ML estimates for possibly hypothetical materials:

## triclinic Ag2BaCuO8V2 (#2)
ML-DFT-r2SCAN results
remark: without LO-TO splitting
ω_max(Γ): 883 cm-1